Rough figures, taken from calculations and perturbed at random

{"compound": "ZnGaInO4", "space_group": "P2/m, no. 10", "system": "Mg–Zn complex (MgZn–ZnGa), chemically ordered alloy", "method": "approximate HSE06", "(0/1−) charge transition level above the VBM [eV]": 0.74}